{"compound": "Mo in Rh at 900 K", "method": "ML-DFT (r2SCAN)", "free energy of solute segregation to grain boundaries [eV]": -0.16}